A fitted model's guesses for real and hypothetical materials (not calculations).

YSbO3 (Pnma) by ML-r2SCAN -> CBM effective mass 0.99 m_e
monoclinic Rb2Li2ThS4 (C2/m) by ML-r2SCAN+rVV10 -> CBM effective mass 0.93 m_e
monoclinic Y2ZrGeF14 (Pm) by ML-r2SCAN -> CBM effective mass 5.3 m_e
triclinic C6H10Cu4I4N8Se2 (P-1) by ML-r2SCAN+rVV10 -> CBM effective mass 8.5 m_e
triclinic ZrSn4O10 (P-1) by ML-r2SCAN -> CBM effective mass 0.30 m_e
trigonal U2H2BrCl3 (P3m1) by ML-r2SCAN+rVV10 -> CBM effective mass 5.4 m_e
monoclinic Tl3VS4 (C2) by ML-r2SCAN, without spin-orbit coupling, over all directions -> CBM effective mass 2.31 m_e
Ca2CdAsP (Cmc21) by ML-r2SCAN+rVV10 -> CBM effective mass 0.33 m_e
orthorhombic KPr2Ag3Se5 (Cmcm) by ML-r2SCAN+rVV10 -> CBM effective mass 0.32 m_e
trigonal BaUHfS6 (P-31c) by ML-r2SCAN+rVV10 -> CBM effective mass 17.9 m_e
monoclinic Na2Ca2Te2PSe3 (C2/m) by ML-r2SCAN+rVV10 -> CBM effective mass 0.44 m_e
tetragonal BaSrY2S5 (I4/mmm) by ML-r2SCAN -> CBM effective mass 0.49 m_e